Surrogate-model predictions for known or invented materials (not calculations)

With ML-r2SCAN+rVV10, we obtain for rock salt-type MgO(001) covered by Os(0001) (remark: this method failed a lab check) an ideal work of separation (W_sep) of 0.82 J/m2. Calculations on Rb2HgS2 (space group Ibam) with ML-r2SCAN+rVV10 (remark: without LO-TO splitting) yield a highest Γ-point phonon frequency of 279 1/cm. With ML-r2SCAN and r2SCAN+rVV10, we obtain for Hg(OH)Br (space group P6₃mc) an electronic part of the relative permittivity (εel) of 4.64. Calculations on KSb(PO₄)₂ (space group P3̄1m) with ML-DFT (r2SCAN) (remark: without LO-TO splitting) yield a highest Γ-point phonon frequency of 1242 1/cm. With ML-DFT (r2SCAN), we obtain for Y3Sn7 (space group Cmmm) a room-temperature resistivity of 33.1 μΩ·cm. Calculations on Y₂In₂Ir intermetallic (space group I4/mmm) with ML-DFT (r2SCAN) yield a shear elastic modulus of 34.8 GPa. Calculations on MgH₂P₂O₇ (space group C2/c) with ML-r2SCAN+U (remark: without LO-TO splitting) yield a highest Γ-point phonon frequency of 3021 1/cm. Calculations on the (0001) surface of TcCo3 (space group P63/mmc) with ML-DFT (r2SCAN) yield an E_vac − EF of 4.97 eV. Calculations on TiRh₂Zn₃ intermetallic (space group P1̄) with ML-DFT (r2SCAN) yield a shear elastic modulus of 57 GPa. With ML-DFT (r2SCAN), we obtain for tungsten rhenium nitride (WRe₂N) (space group P6̄m2) a ΔEf of -0.15 eV per atom. Calculations on strontium copper fluoride (Sr₂CuF₆) (space group Cmce) with ML-DFT (r2SCAN) yield a mh of 21.9 m₀. With ML-DFT (r2SCAN), we obtain for gallium silicide (GaSi₂) (space group Pnnm) an estimated band-gap energy of 0.00 eV. Calculations on SiGe(100) with a Ti₃Au overlayer with ML-r2SCAN with HSE06 band edges (remark: this method failed a lab check) yield an n-type Schottky barrier of 0.48 eV. Calculations on the (010) facet of NbMo₂Al intermetallic (space group Cmmm) with ML-DFT (PBEsol) yield a γ_surf of 2.56 J/m2. Calculations on amorphous Si60H36N4 at 1.981 g/cm³ with ML-r2SCAN+rVV10 (remark: a learned potential made the glass) yield a tensile modulus of 67 GPa. Calculations on CaSi on diamond(111) with ML-r2SCAN with HSE06 band edges (remark: this method failed a lab check) yield an n-type Schottky barrier of 3.92 eV. Calculations on the junction between CaZrₓSn₁₋ₓO₃ (x = 0.5) and KNbO₃ grown on CaZrO₃(001) with an ML model of a dielectric-dependent hybrid + spin-orbit coupling (remark: this method failed a lab check) yield a valence-band offset (first layer minus the second layer) of -0.76 eV. With ML-DFT (r2SCAN), we obtain for Sc₂Ni₂Ga intermetallic (space group Immm) a bulk modulus B0 of 119 GPa. With ML-hybrid DFT (HSE06), we obtain for BaAl2C2 (space group I4/mcm) an electronic part of the relative permittivity (εel) of 8.6. With ML-DFT (r2SCAN), we obtain for Ba6Ca3Mg4Ga6 (space group P4322) a room-temperature resistivity of 168 μΩ·cm. Calculations on Mn₉Rh₆O₂₀F₁₀ (space group P2₁3) with ML-r2SCAN+U and HSE06 yield a low-frequency dielectric constant of 10.9. Calculations on MgTi₄N₂S (space group P6̄m2) with ML-DFT (r2SCAN) yield an estimated band-gap energy of 0.00 eV. Calculations on the junction between In₀.₄₃₇₅Ga₀.₅₆₂₅As₀.₅₆₂₅P₀.₄₃₇₅ and GaP₁₋ₓSbₓ (x = 0.1875) grown on InP(001) with ML-HSE06 + spin-orbit coupling (remark: this method failed a lab check) yield a conduction-band offset (second layer minus the first layer) of 0.22 eV. Calculations on lithium metasilicate-type Li₂SiO₃(100) covered by Pd(001) with ML-r2SCAN+rVV10 (remark: this method failed a lab check) yield an ideal work of separation (W_sep) of 0.71 J/m2.